Machine-learning estimates, not calculations

We ran ML-estimated r2SCAN+rVV10 on Fm-3m HfO2(110) on Fd-3m Ge(110) and found that its interface separation energy is 1.2 J m-2.
We ran ML-estimated r2SCAN+rVV10 on a cubic Pd3Sn(100)/cubic Pd(100) junction and found that its interface separation energy is 4.1 J m-2.
When a hexagonal NbAu2(10-10)/tetragonal Cu2CdGeTe4(110) junction is calculated with ML-estimated r2SCAN+rVV10 (remark: this method failed a lab check: work of separation), the interface separation energy is 2.6 J m-2.
When a hexagonal AuSn(0001)/cubic BAs(111)B junction is calculated with ML-estimated r2SCAN+rVV10 (remark: this method failed a lab check: work of separation), the interface separation energy is 1.4 J m-2.
When a hexagonal V2AlC(0001)/orthorhombic Pd2B(010) junction is calculated with ML-estimated r2SCAN+rVV10, the interface separation energy is 4 J m-2.
We ran ML-estimated r2SCAN+rVV10 on a hexagonal WC(11-20)/tetragonal CuGaS2(103) junction (remark: this method failed a lab check: work of separation) and found that its interface separation energy is 2.7 J m-2.
We ran ML-estimated r2SCAN+rVV10 on a cubic LaPt2(110)/cubic LuS(100) junction and found that its interface separation energy is 2.2 J m-2.
We ran ML-estimated r2SCAN+rVV10 on a cubic HoTl(111)/trigonal HfSe2(0001) junction (remark: this method failed a lab check: work of separation) and found that its interface separation energy is 1.2 J m-2.
When Pm-3m ThRh3(100) on Pm-3m LuMg(100) is calculated with ML-estimated r2SCAN+rVV10, the interface separation energy is 4.9 J m-2.
We ran ML-estimated r2SCAN+rVV10 on P42/n Zr3Si(100) on Pn-3m Ag2O(100) (remark: this method failed a lab check: work of separation) and found that its interface separation energy is 5 J m-2.
We ran ML-estimated r2SCAN+rVV10 on a hexagonal BeO(0001)A/cubic K2Se(111) junction and found that its interface separation energy is 0.9 J m-2.
When a tetragonal Hf2Ge(112)/cubic LiBr(100) junction is calculated with ML-estimated r2SCAN+rVV10 (remark: this method failed a lab check: work of separation), the interface separation energy is 0.6 J m-2.
We ran ML-estimated r2SCAN+rVV10 on an orthorhombic Mo2C(010)/rhombohedral LaAlO3(0001) junction (remark: this method failed a lab check: work of separation) and found that its interface separation energy is 2 J m-2.
We ran ML-estimated r2SCAN+rVV10 on a hexagonal Hf(0001)/orthorhombic Pb2OClF(001) junction (remark: this method failed a lab check: work of separation) and found that its interface separation energy is 2 J m-2.
When a tetragonal BaTiO3(110)/cubic BAs(110) junction is calculated with ML-estimated r2SCAN+rVV10, the interface separation energy is 1.5 J m-2.
When a cubic Au(111)/cubic ZrW2(110) junction is calculated with ML-estimated r2SCAN+rVV10, the interface separation energy is 4.2 J m-2.